Approximate values from a learned model for possibly hypothetical materials (not first-principles results)

1. AgAc$_{2}$LiAs$_{2}$H$_{2}$ (P3m1): ML-r²SCAN effective hole mass for density of states calculations 1.34 m₀
2. HfLa$_{2}$N$_{3}$H (Immm): ML-r²SCAN effective hole mass for density of states calculations 1.19 m₀